| crystal | symmetry | theory | remark | result |
|---|---|---|---|---|
| Si2CN4(100) [Aea2]/Sb2Te2Se(0001) [R-3m] heterojunction | - | ML-r²SCAN+rVV10 with HSE06 band edges | - | valence-band edge of the film above that of the substrate -2.1 eV |
| non-crystalline Sn0.09Te0.44Se0.47 | - | ML-r²SCAN+rVV10 | a learned potential made the glass | formation energy per atom 0.0 eV/atom |
| LiSmMo2O8 | P2/c | ML-r²SCAN+U | 4f levels left out | estimated E_gap 3.5 eV |
| Mg4Pt2Zn3 | P-3m1 | ML-DFT-r2SCAN | - | plasma energy 6.5 eV |